{"formula": "MnVAs (11-21) surface", "sg": "P-62m", "xc": "an ML model of the study of adsorption in HSE06+D4 (starting from r2SCAN's structures)", "ΔE_ads(CO) at the HSE06-D4 level [eV]": -2.0}
{"formula": "melt-quenched amorphous (Nb2O5)0.55(K2O)0.45", "xc": "ML-r2SCAN", "remark": "a learned potential made the glass", "static dielectric constant": 13}
{"formula": "Cs3TlCu4Sn4Se12", "sg": "P4cc", "case": "(100) surface", "xc": "ML-r2SCAN", "surface energy σ [J/m²]": 0.2}
{"formula": "hexagonal MoS2(0001) on orthorhombic Si2N2O(110)", "xc": "ML-r2SCAN+rVV10 with HSE06 band edges", "hole barrier from MoS2 into Si2N2O [eV]": 1.2}